1. Yb2NiSbAs5Pt4 (P4/nmm): ML-DFT (r2SCAN) heat of formation -0.69 eV per atom
2. monoclinic Ba2NbFePbO8 (C2): ML-PBE0 heat of formation -2.26 eV per atom